Machine-learning estimates for possibly hypothetical materials.

[ML-r²SCAN+rVV10 with HSE06 band edges] Cr (110) on a Hf-terminated orthorhombic perovskite-structured SrHfO3 (010) substrate: n-type SBH = 1.89 eV
[ML-r2SCAN] amorphous Co66B23C11 (remark: a learned potential made the glass): density = 7.93 g/cm3
[ML-r2SCAN] Rh2AgAu6 (space group P-3m1): plasma frequency = 5.00 eV
[ML-r2SCAN] Tl5GaBa4 (space group I4/m): incompressibility = 25.5 GPa
[ML-r²SCAN+rVV10] Ag (001) on a pseudobrookite-structured Ta3N5 (110) substrate (remark: this method failed a lab check): W_sep = 1.07 J m-2
[ML-RPBE] Hf2TaVN2 (space group P4mm), (001) facet: O adsorption energy (RPBE) = -0.27 eV
[ML-r²SCAN+rVV10] CaAlGeN3 (space group Cc): enthalpy of formation = -1.13 eV/atom
[ML-r2SCAN] Ba2FeCo7 (space group C2/c) (remark: without LO-TO splitting): top zone-centre optical mode = 317 cm⁻¹
[ML-r2SCAN] K6Zr3Al4Te13Se2 (space group P-1), (10-1) surface: surface energy per unit area = 0.17 J m-2
[ML-r²SCAN+rVV10] Ba3In2O6 (001) covered by BaAgP (10-10) (remark: this method failed a lab check): W_sep = 0.70 J m-2
[ML-r²SCAN with HSE06 band edges] ReO3/InAlAs2 (110) interface (remark: this method failed a lab check): n-type SBH = 0.99 eV
[ML-r²SCAN+rVV10] Zn3N6Te2 (space group R-3), (01-15) surface: surface energy per unit area = 0.64 J m-2
[ML-r2SCAN] interface between AlLu and amorphous HfSiO4, with 4.5 interfacial O atoms per nm² (remark: a learned potential made the glass; this method failed a lab check): effective gate work function φm,eff = 3.70 eV
[ML-r2SCAN] Pa3AsN4 (space group P21/m): enthalpy of formation = -1.87 eV/atom
[ML-r²SCAN+rVV10 with HSE06 band edges] W (110) on an orthorhombic perovskite-structured LaInO3 (100) substrate: n-type SBH = 0.82 eV
[ML-r2SCAN] CaYIn (space group P3m1): G-modulus = 26.7 GPa
[ML-r2SCAN] Ca3MgNb2O9 (space group P-3m1), paired Mg-on-Nb and Nb-on-Mg antisites, charge: 0: energy cost of swapping two nearby atoms = 0.98 eV
[ML-r²SCAN with hybrid band edges] amorphous Si0.6Ga0.4O1.8 on GaAs (remark: a learned potential made the glass; this method failed a lab check): conduction band offset of the insulator with respect to the semiconductor = 1.93 eV
[ML-r2SCAN] amorphous (SiO2)0.553(MgO)0.271(Al2O3)0.1(Y2O3)0.076 (remark: a learned potential made the glass): form. energy = -3.08 eV/atom
[ML-r2SCAN] MgCoRhS4 (space group Imma): directionally averaged lattice thermal conductivity κl at room temperature for a monoisotopic composition (Peierls–Boltzmann equation, r2SCAN) = 22.4 W/(m·K)
[ML-r²SCAN+rVV10 with HSE06 band edges] ZrIr3 (100)/WO3 (001) interface (remark: this method failed a lab check): n-type SBH = -0.86 eV
[ML-r²SCAN with HSE06 band edges] BaF2 (space group Fm-3m), interstitial H (remark: further charges may be stable): acceptor ionization energy (0/−) = 5.89 eV
[ML-r2SCAN] glassy Si16.6Ta8.9Sc7.6O66.9 (remark: a learned potential made the glass): predicted Eg including tail states = 4.00 eV
[ML-r²SCAN+rVV10] Pm-3m ScPt(110) on P-421m AgYTe2(100) (remark: this method failed a lab check): W_sep = 1.31 J m-2